Estimated by a model fitted to DFT

formula; method; remark; work of separation [J/m²]
Ba(110) on N-ended Ti3AlN(111) (antiperovskite structure); ML-r2SCAN+rVV10; this method has passed no lab check, and failed one on pairs that react; 1.8
P4/mmm FePt(101) on I-42d CuInSe2(110); ML-r2SCAN+rVV10; this method failed a lab check: work of separation; 1.4
Pnnm Bi2O2S(110) on P63mc ZnS(10-10); ML-r2SCAN+rVV10; -; 0.7
Pm-3m TmAu(111) on R-3m SnSb2Te4(0001); ML-r2SCAN+rVV10; this method failed a lab check: work of separation; 2
film of tetragonal Nb5Se4(110) on cubic lanthanum(111); ML-r2SCAN+rVV10; -; 1.9
film of A15 trichromium silicide (100) on bcc tantalum(100); ML-r2SCAN+rVV10; -; 4.9
P63/mcm Ti5Si3(0001) on Pm-3n Nb3Au(111); ML-r2SCAN+rVV10; -; 4.6
film of cubic vanadium dihydride (111) on cubic silicon(100); ML-r2SCAN+rVV10; this method failed a lab check: work of separation; 1.6
Pm-3m Sr3SnO(100) on P-3m1 Ag2F(10-10); ML-r2SCAN+rVV10; -; 2.8
film of hexagonal magnesium diboride (0001) on cubic yttrium dodecaboride (100); ML-r2SCAN+rVV10; -; 4.1
film of L21 Co2FeAl(110) on orthorhombic hafnium disilicide (010); ML-r2SCAN+rVV10; -; 3.9
film of gold(001) on gallium nitride (10−10); ML-r2SCAN+rVV10; this method failed its lab check; 1.6